Output of a DFT surrogate for materials that may not exist (not simulated directly)

ML-r2SCAN+rVV10 run on HgCa8P2Se5 (R-3m) finished: B0 = 49.7 GPa
ML-HSE run on AgAlSe2 (I-42d), Se on Al's site (remark: further charges may be stable) finished: (0/-) acceptor level above the valence band = 1.14 eV
ML-r2SCAN+rVV10 run on AsOTa (R3m) finished: formation enthalpy = -1.45 eV per atom
an ML model of the study of a defect (r2SCAN, against HSE06's band edges) run on Al3ScN4 (Cm), Li interstitial (Li_i) (remark: further charges may be stable) finished: ΔEf of the defect at midgap under optimal growth conditions for its formation = 0.19 eV
ML-r2SCAN+rVV10 with HSE06 band edges run on Y(0001)/single-layer GaSe (remark: this method failed a lab check) finished: n-type barrier height = 1.60 eV
ML-r2SCAN with HSE06 band edges run on Cs4AsS5 (C2/m), C incorporated on the As sublattice (C_As) (remark: further charges may be stable) finished: (0/-) acceptor level above the valence band = 1.53 eV
ML-r²SCAN run on Ir13Ge2 (001) surface (P-1) finished: r2SCAN-calculated oxygen adsorption energy ΔE_O = 0.86 eV
ML-r2SCAN with HSE06 band edges run on Re3B on an InAlAs2(001) substrate (remark: this method failed a lab check) finished: n-type barrier height = 0.61 eV